Values estimated by a neural network for materials that may not exist (not simulated directly):

YGa3(BO3)4 (R32) was studied in ML-r²SCAN, where its vibrational free energy (600 K) equals 16 meV/atom. Within ML-r²SCAN, MnFe4Ga (P-3m1) is found to have a vibrational free energy (600 K) of -123 meV/atom. Hf2ZrGeO8 (I-42m) was studied in ML-r²SCAN, where its vibrational free energy (600 K) equals -35 meV/atom. Within ML-r²SCAN, Zn2TePtO6 (P2_1/c, no. 14) is found to have a vibrational free energy (600 K) of -56 meV/atom. Ca2CoSiS5 (Pnma, no. 62) was studied in ML-r2SCAN+rVV10, where its vibrational free energy (600 K) equals -115 meV/atom. LiScTiO4 (P4/nmm, no. 129) was studied in ML-r²SCAN, where its vibrational free energy (600 K) equals -26 meV/atom. Within ML-r²SCAN, NaLiIn2SiO6 (P31c, no. 159) is found to have a vibrational free energy (600 K) of -36 meV/atom. CsNa3H12Ge4O16 (I4/m, no. 87) was studied in ML-r²SCAN, where its vibrational free energy (600 K) equals 55 meV/atom. Within ML-r²SCAN, MgBe3O4 (Pmn2_1, no. 31) is found to have a vibrational free energy (600 K) of 45 meV/atom. Ti14Sn7C (I4/mcm, no. 140) was studied in ML-r²SCAN, where its vibrational free energy (600 K) equals -131 meV/atom. BaIn2TeSe3 (I-43m, no. 217) was studied in ML-r2SCAN+rVV10, where its vibrational free energy (600 K) equals -226 meV/atom. Within ML-r²SCAN, CaGaSi (P-42m, no. 111) is found to have a vibrational free energy (600 K) of -142 meV/atom. Ba7Zn7Sb13O5F15 (P4/nmm) was studied in ML-r²SCAN, where its vibrational free energy (600 K) equals -160 meV/atom. Within ML-r2SCAN+rVV10, Sr3Ga2P4 (Pnnm, no. 58) is found to have a vibrational free energy (600 K) of -145 meV/atom. Within ML-r²SCAN, ZrSb (Pnma) is found to have a vibrational free energy (600 K) of -176 meV/atom. Zn3BiRhO6 (R-3c) was studied in ML-r²SCAN, where its vibrational free energy (600 K) equals -72 meV/atom. Within ML-r²SCAN, Ir2CuB (I4/mmm, no. 139) is found to have a vibrational free energy (600 K) of -120 meV/atom. Within ML-r²SCAN, Nb2CoSnTeIr (I-42m, no. 121) is found to have a vibrational free energy (600 K) of -146 meV/atom. Ga2S3 (Cc, no. 9) was studied in ML-r²SCAN, where its vibrational free energy (600 K) equals -117 meV/atom. Within ML-r²SCAN, Ba10YBi9O30 (P-1) is found to have a vibrational free energy (600 K) of -125 meV/atom. Within ML-r2SCAN+rVV10, Ba2InGaS5 (Cmc2_1, no. 36) is found to have a vibrational free energy (600 K) of -163 meV/atom. Y2FeIr5 (Pnma) was studied in ML-r2SCAN+U, where its vibrational free energy (600 K) equals -184 meV/atom. Within ML-r2SCAN+rVV10, Cu2SiGe2PbSe4S4 (C2, no. 5) is found to have a vibrational free energy (600 K) of -159 meV/atom. Mn3Fe2Si3 (P6_3/mcm, no. 193) was studied in ML-r²SCAN, where its vibrational free energy (600 K) equals -85 meV/atom. CaMn(SeO4)2 (R-3, no. 148) was studied in ML-r2SCAN+U, where its vibrational free energy (600 K) equals -58 meV/atom. Ca2Sb2O7 (R3c, no. 161) was studied in ML-r²SCAN, where its vibrational free energy (600 K) equals -42 meV/atom. Au2InTe3 (Cc) was studied in ML-r2SCAN+rVV10, where its vibrational free energy (600 K) equals -260 meV/atom. AlWN3 (Pm, no. 6) was studied in ML-r²SCAN, where its vibrational free energy (600 K) equals -1 meV/atom. Within ML-r2SCAN+rVV10, Na2Ti3Sn4Te13 (Pm) is found to have a vibrational free energy (600 K) of -231 meV/atom. CHCuN7 (P2_12_12_1, no. 19) was studied in ML-r2SCAN+rVV10, where its vibrational free energy (600 K) equals 44 meV/atom. Eu2MgWO6 (I4/m, no. 87) was studied in ML-r²SCAN, where its vibrational free energy (600 K) equals -73 meV/atom. Fe5Ga2P (I4/mcm, no. 140) was studied in ML-r²SCAN, where its vibrational free energy (600 K) equals -121 meV/atom.